According to ML-HSE06, K3GeF5 [P4/mbm] has an estimated Eg^dir (with SOC) of 5.82 eV.